Dy₂H₂₄C₂₄N₂O₁₇ (P-1) was studied in ML-r²SCAN, where its mean longitudinal polar phonon equals 47.5 meV.